Estimates, from a fitted model

compound | ML-estimated fundamental band gap [eV]
aluminum cadmium silver telluride AlCd$_{2}$AgTe$_{4}$ [No. 31]: 1.65
Ba$_{2}$MnAg$_{1.86}$Se$_{2}$O$_{1.2}$S$_{0.8}$: 1.32
Na$_{2}$Hg$_{1.2}$Cd$_{1.8}$Ge$_{2}$S$_{8}$: 2.70
holmium nickel iridium antimonide HoNi0.8924Ir0.0276Sb: 0.19
praseodymium vanadium selenide PrVSe$_{4}$: 0.86
strontium bismuth lead selenide Sr$_{3}$Bi$_{6}$PbSe$_{13}$ [No. 11]: 0.51
CoIBr: 3.44
RbAsI$_{7}$: 1.36